Machine-learning estimates, not calculations

{"formula": "TiO2", "sg": "P42/mnm", "case": "interstitially diffusing Ba carrying total charge +2, rutile", "xc": "surrogate r2SCAN", "migration barrier [eV]": 1.79}
{"formula": "Sc2O3", "sg": "Ia-3", "case": "Mo migration by the interstitial mechanism, bixbyite, charge 0", "xc": "estimated r2SCAN", "hopping barrier for long-range diffusion [eV]": 1.89}
{"formula": "silicon", "case": "Be interstitial [0]", "xc": "surrogate HSE06", "hopping barrier for long-range diffusion [eV]": 0.66}
{"formula": "cuprite Cu₂O", "sg": "Pn-3m, cubic", "case": "vanadium hopping between interstitial positions, charge state +2", "xc": "ML-estimated r²SCAN", "migration barrier [eV]": 0.74}
{"formula": "quartz-type GeO2", "case": "interstitial Bi in the -1 charge state", "xc": "surrogate r2SCAN", "diffusion barrier [eV]": 0.92}
{"formula": "AlAs", "sg": "F-43m", "case": "interstitially diffusing Ga [+1], zinc-blende", "xc": "ML-predicted r2SCAN", "hopping barrier for long-range diffusion [eV]": 1.23}
{"formula": "HfO2", "sg": "Pca21", "case": "interstitial Pd [+2], polar orthorhombic", "xc": "ML-estimated r2SCAN", "rate-limiting migration barrier [eV]": 2.23}
{"formula": "SnO2", "sg": "P42/mnm", "case": "migration of interstitial Ta, rutile, charge +2", "xc": "surrogate HSE06", "migration barrier [eV]": 1.68}